Surrogate-model predictions

Q: What does ML-HSE06 give for potassium in place of one carbon atom beside fluorine replacing a carbon atom in 4H-SiC?
A: The binding energy (positive if they attract) (F_C(+2) + K_C(+1) → F_C–K_C(+3)) is 2.06 eV.

Q: What does ML-HSE06 give for Cu substituting for Ga next to a Ti_Ga substitution in ZB GaAs?
A: The complex binding energy with E_F at mid-gap is 0.66 eV.

Task: estimate the ML-r2SCAN result for Re interstitial in the 0 charge state in rock-salt MgO.
Answer: migration enthalpy 0.93 eV

Task: estimate the ML-predicted HSE06 result for Cr at an interstitial site in the first coordination shell of Cu at a site normally held by W in bulk 2H-WSe2 (remark: shallow levels aren't counted).
Answer: energy of the 0/-1 transition below the conduction band bottom 0.91 eV

Task: estimate the ML-HSE06 result for Ta on B's site next to interstitial K in zinc-blende BAs.
Answer: energy gain upon Ta_B(0) + K_i(+1) → Ta_B–K_i(+1) 0.48 eV

Q: What does ML-predicted HSE06 give for the Ba-on-Zr substitution immediately neighbouring Si substituting for Zr in monoclinic ZrO2 (remark: shallow levels aren't counted)?
A: The ε(+1/0) referenced to the valence band edge is 0.6 eV.

Q: What does estimated HSE06 give for a Cu interstitial paired with a H atom at an interstitial site in low quartz (SiO2) (remark: shallow levels aren't counted)?
A: The thermodynamic charge transition level (+3/+2) from the valence band is 0.67 eV.

Q: What does estimated HSE06 give for Ti on the Si sublattice with Br on the N sublattice as its nearest neighbour in β-Si3N4?
A: The binding energy (positive if they attract) (Br_N(0) + Ti_Si(-2) → Br_N–Ti_Si(-2)) is 1.17 eV.